Estimates, from a fitted model

For each compound: ML-estimated volume per atom V₀ [Å³]; ML-estimated Debye temperature [K]
CaBe2As1.84P0.16 | 17.7 437
Mg40Pt21 intermetallic | 18.6 287
Li11VZn2C8N12 | 14.0 340
As0.94Sb0.06 [Cmce] | 23 234
NaNdP2S6 | 22 251
I3O | 34 115
lutetium tin cobalt sulfide Lu2SnCoS5 | 21 265
RbAs2H5O6F4 | 12.5 259
K2Zr0.98Ti0.02Ge2O7 | 14.6 425
SnCl4 | 32 135
Na2HfGe3Cl2O4 | 18.8 262
LaHf3Cu4 intermetallic | 18.7 215
Nd2Co3Au5 intermetallic | 18.0 199
Ta2Ge2C2H6OCl8 [C2/c] | 19.4 164
RbHgC3N3O3 | 16.7 165
Ce2Cu7Bi4S8 | 21 215